Machine-learning estimates, not calculations

[estimated r2SCAN+rVV10] hexagonal Ti₂GaN (0001)/tetragonal RbAgO (101) (remark: this method failed a lab check: work of separation): work of separation = 3 J/m²